Crystal	Space group	Method	Interband ε2 (1.5 eV)
intermetallic Hf2ZrAu	P4/mmm	ML-DFT (r2SCAN)	33.9
titanium rhodium boride (Ti3Rh20B6)	Fm-3m	ML-DFT (r2SCAN)	37.1
BaO2GaSi	P4/nmm	ML-DFT (r2SCAN)	5.44
intermetallic LaY14Zr	P4/mmm	ML-DFT (r2SCAN)	22.1
Ba6SnGe2Pd3	P63/mmc	ML-r²SCAN+rVV10	16.3
intermetallic MgPdCuZn	I-4m2	ML-DFT (r2SCAN)	5.18
niobium vanadium silicide (Nb3V2Si3)	P63/mcm	ML-DFT (r2SCAN)	30.7
intermetallic CaIrCd	Pnma	ML-DFT (r2SCAN)	24.0
intermetallic CaRh2Sn2	I4/mmm	ML-DFT (r2SCAN)	17.2
Zr8Co3Cu	C222	ML-DFT (r2SCAN)	33.7
intermetallic ZnGa2Al2	Ibam	ML-DFT (r2SCAN)	57.1
intermetallic YMgPd	P-62m	ML-DFT (r2SCAN)	19.6
Zr6ZnPt2Rh3	R3	ML-DFT (r2SCAN)	26.6
intermetallic Ta2RuRh9	P4/mmm	ML-DFT (r2SCAN)	49.9
ScNi4Pd	F-43m	ML-DFT (r2SCAN)	33.7
intermetallic YMgCoPd	P-6m2	ML-DFT (r2SCAN)	23.3
cerium platinum boride (CePt3B2)	P6/mmm	ML-DFT (r2SCAN)	18.9
Bi3Sn3Zn8La2Ca2Ba2	P1	ML-DFT (r2SCAN)	21.9
silver indium phosphide (AgInP)	R-3m	ML-DFT (r2SCAN)	11.0
MgAg3Ti3	P63/m	ML-DFT (r2SCAN)	29.9
intermetallic HfAu2Zn3	P6/mmm	ML-DFT (r2SCAN)	23.5
zirconium titanium carbide (ZrTiC)	R3m	ML-DFT (r2SCAN)	19.2
calcium hafnium tin arsenide (CaHf2SnAs)	P2/m	ML-DFT (r2SCAN)	14.9
dysprosium copper arsenide (DyCuAs2)	P4/nmm	ML-DFT (r2SCAN)	10.9